Surrogate-model predictions

With estimated r2SCAN+rVV10, we obtain for rhombohedral Sb2TeSe2(0001) on tetragonal BAsO4(100) a work of separation of 0.19 J/m².
With estimated r2SCAN+rVV10, we obtain for orthorhombic Hf3AlN(010) on fcc Co(111) a work of separation of 4.43 J/m².
Calculations on hexagonal Ti5Si3(10-10) on rhombohedral PrAlO3(10-14) with estimated r2SCAN+rVV10 (remark: this method failed a lab check: work of separation) yield a work of separation of 2.44 J/m².
Calculations on hexagonal Tb(10-11) on orthorhombic Zr3AlN(021) with estimated r2SCAN+rVV10 yield a work of separation of 2.94 J/m².
With estimated r2SCAN+rVV10, we obtain for I4/mmm WSi2(001) on Ibam SiSe2(110) (remark: this method failed a lab check: work of separation) a work of separation of 0.41 J/m².
With estimated r2SCAN+rVV10, we obtain for monoclinic Sc2Si2O7(010) on cubic ScPtSb(110) a work of separation of 1.34 J/m².
With estimated r2SCAN+rVV10, we obtain for tetragonal TiAlN2(001) [rock salt (100)] on tetragonal TiAl3(112) a work of separation of 2.16 J/m².
Calculations on monoclinic Nb6C5(11-1) on orthorhombic W2C(111) with estimated r2SCAN+rVV10 yield a work of separation of 4.61 J/m².
With estimated r2SCAN+rVV10, we obtain for tetragonal FePd(001) on tetragonal CuInSe2(101) (remark: this method failed a lab check: work of separation) a work of separation of 2.06 J/m².
With estimated r2SCAN+rVV10, we obtain for cubic MgAu(100) on orthorhombic antiperovskite Sr3SiO(010) (remark: this method failed a lab check: work of separation) a work of separation of 1.23 J/m².
Calculations on monoclinic HfO2(10-1) on tetragonal CsN3(101) with estimated r2SCAN+rVV10 yield a work of separation of 0.88 J/m².
With estimated r2SCAN+rVV10, we obtain for tetragonal ZrO2(100) on α-CdP2(100) a work of separation of 0.92 J/m².
With estimated r2SCAN+rVV10, we obtain for rhombohedral Y2C(0001) on cubic CoSi2(110) a work of separation of 3.18 J/m².
With estimated r2SCAN+rVV10, we obtain for P6/mmm CoSn(0001) on P6322 Ni3N(0001) a work of separation of 4.45 J/m².
Calculations on Fm-3m TaN(100) on Pna21 ZnCl2(100) with estimated r2SCAN+rVV10 (remark: this method failed a lab check: work of separation) yield a work of separation of 1.07 J/m².
Calculations on cubic Mo3Si(100) on rock-salt HoS(100) with estimated r2SCAN+rVV10 yield a work of separation of 2.07 J/m².
Calculations on Pm-3m Ni3Ge(100) on I4/mcm W2B(001) with estimated r2SCAN+rVV10 yield a work of separation of 6.71 J/m².
Calculations on zinc-blende ZnTe(110) on orthorhombic GaO2H(100) with estimated r2SCAN+rVV10 yield a work of separation of 0.49 J/m².
Calculations on cubic ZrRh3(100) on cubic ScSe(100) with estimated r2SCAN+rVV10 yield a work of separation of 2.99 J/m².
Calculations on tetragonal CoSn2(110) on rock-salt HoS(100) with estimated r2SCAN+rVV10 yield a work of separation of 1.37 J/m².
Calculations on the SiC(11−20) (4H type)/Ag(111) interface with estimated r2SCAN+rVV10 (remark: this method failed its lab check) yield a work of separation of 1.9 J/m².
Calculations on TiO2(110) (P42/mnm) on orthorhombic AlO2H(100) with estimated r2SCAN+rVV10 yield a work of separation of 0.36 J/m².
With estimated r2SCAN+rVV10, we obtain for rhombohedral LiCoO2(0001) on rhombohedral RbTbSe2(10-14) a work of separation of 0.86 J/m².
Calculations on orthorhombic YGe3(001) on orthorhombic CsO(011) with estimated r2SCAN+rVV10 (remark: this method failed a lab check: work of separation) yield a work of separation of 0.4 J/m².